Machine-learning estimates, not calculations

crystal	theory	work of separation [J/m²]
P-3m1 SrZn2P2(0001) on R-3c Ga2O3(01-12)	ML-predicted r2SCAN+rVV10	1.17